Machine-learning estimates, not calculations

surrogate DFT-r2SCAN run on ZrO2 in P42/nmc, Co migration by the interstitial mechanism, tetragonal, charge +1 finished: migration barrier = 1.91 eV
ML-estimated DFT-HSE06 run on 3C-SiC, C-Te pair (C_Si–Te_C) finished: binding energy for (C_Si–Te_C) (q = +1) from C_Si (q = 0) + Te_C (q = +2) + e⁻ (energy cost of separating the pair) = 1.65 eV
estimated DFT-HSE06 run on zinc-blende ZnSe in F-43m, Cl on Se's site next to F on Se's site (remark: shallow levels aren't counted) finished: charge-state transition level (+2/0) under the CBM = 0.53 eV
ML-predicted DFT-HSE06 run on cubic diamond (C), Mg-Y pair (Mg_C–Y_C) (remark: shallow levels aren't counted) finished: charge-state transition level (0/-1) under the CBM = 2.3 eV